Estimated by a model fitted to DFT

ZrO2 [P42/nmc], N migration by the vacancy mechanism, tetragonal, on O's site, paired with a vacancy of O, charge -1 by ML-estimated r2SCAN => activation energy for migration 2.32 eV
monoclinic HfO2, substitutional P on the O sublattice diffusing with a O vacancy in the -1 charge state by ML-r2SCAN => migration barrier 3.06 eV
ZnTe [F-43m], F migration by the interstitial mechanism, zinc-blende, charge +1 by ML-r2SCAN => long-range migration barrier 0.71 eV
Si2N2O [Cmc21], interstitial C diffusion, orthorhombic, charge 0 by estimated r2SCAN => kinetic barrier to long-range diffusion 2.09 eV
SiC [P63mc], nitrogen migration by the interstitial mechanism, 4H, charge +1 by ML-predicted r2SCAN => migration enthalpy 2.36 eV
zinc-blende ZnS, Ba substituting Zn and migrating via a Zn vacancy in the -2 charge state by ML-predicted r2SCAN => activation energy for migration 2.01 eV
hcp Ru, Al(Ru) diffusing via V(Ru) by estimated r2SCAN => migration barrier 2.07 eV
SnO [P4/nmm], migration of interstitial Pt, tetragonal, charge +2 by ML-r2SCAN => long-range migration barrier 0.98 eV
GaP [F-43m], +2 state of P-site Se with an adjacent P vacancy, zinc-blende by ML-estimated HSE06 => diffusion barrier 2.79 eV
MoS2 [P63/mmc], migration of interstitial phosphorus, bulk 2H, charge 0 by ML-estimated r2SCAN => hopping barrier for long-range diffusion 0.88 eV
MgO [Fm-3m], C on interstitial sites with charge +2, rock-salt by ML-HSE06 => activation energy for migration 1.87 eV
Sc2O3, Mn on the Sc site paired with a Sc vacancy in charge state -3, bixbyite by ML-predicted r2SCAN => diffusion barrier 2.29 eV